La10TlW2Se6N3O11 (P-1) by ML-HSE06 hybrid DFT => ion-clamped dielectric constant 5.79
cubic YPt2Sb (111) surface (Fm-3m, #225) by ML-r2SCAN meta-GGA => E_vac − E_F 4.75 eV
Fe3Zr deposited on amorphous HfO2 by ML-r2SCAN meta-GGA (remark: a learned potential made the glass) => work of adhesion W_ad for rigid separation 3.17 J m-2
monoclinic La(PoO3)F (P2_1/m, #11) by ML-r2SCAN meta-GGA => electron effective mass m* 1.22 m0
monoclinic Be2Si4Bi2S3O22 (P2/c, #13) by ML-r2SCAN meta-GGA => m_h* 4.6 m0
trigonal Mg2PdAl6 (10-12) surface (P-3m1, #164) by ML-r2SCAN meta-GGA => surface formation energy 0.95 J m-2
β-Al0.25Ga1.75O3/β-Al0.5In0.5GaO3 grown on β-Ga2O3(010) by an ML model of a dielectric-dependent hybrid+SOC (remark: this method failed a lab check) => barrier height for electrons going from β-Al0.25Ga1.75O3 to β-Al0.5In0.5GaO3 -0.36 eV
triclinic Tc4Cr3Ga2 (001) surface (P-1, #2) by ML-r2SCAN meta-GGA => surface formation energy 2.12 J m-2
amorphous Ge0.25Sb0.17S0.58 by ML-r²SCAN with HSE06's shift (remark: a learned potential made the glass; this method failed a lab check) => estimated optical band gap E_g from the Tauc plot 1.61 eV
NbN (100) [Fm-3m]/MgWO4 (110) [P2/c] stack by ML-r²SCAN+rVV10 with HSE06 band edges (remark: this method failed a lab check) => n-type Schottky barrier 0.41 eV
trigonal Pt2Cr (P-3m1, #164) by ML-optB86b-vdW => formation energy per atom -0.18 eV per atom
amorphous Ga0.22Ge0.33Te0.45 by an ML model of a learned potential => mass per unit volume 5.16 g/cc